Values estimated by a neural network for real and hypothetical materials:

When Al2Fe3Ni (Pmmm, #47) is calculated with ML-r2SCAN, the largest spin magnetic moment in an atom-centered sphere is 2.76 μ_B.

When Cu4Pt5W (P4/mmm, #123) is calculated with ML-r2SCAN, the largest spin magnetic moment in an atom-centered sphere is 0.38 μ_B.

We ran ML-r²SCAN+U on Ca3Ga4O24V6 (Pmm2, #25) and found that its largest spin magnetic moment in an atom-centered sphere is 0.92 μ_B.

When Ag4Ir18La4Y5Zn3 (Amm2, #38) is calculated with ML-r2SCAN, the largest spin magnetic moment in an atom-centered sphere is 0.30 μ_B.